Estimated by a model fitted to DFT

| Formula | Functional | Remark | Interfacial work of separation [J/m²] |
|---|---|---|---|
| SrRuO3(010) deposited on Cu2CdGeSe4(001) | ML-predicted r2SCAN+rVV10 | this method failed a lab check: work of separation | 1.24 |
| TiAl(001) deposited on hexagonal Co(0001) | ML-predicted r2SCAN+rVV10 | - | 5.05 |